Surrogate-model predictions

At the ML-estimated HSE06 level, interstitial Hf carrying total charge +2 in 4H-SiC shows a migration barrier of 2.45 eV.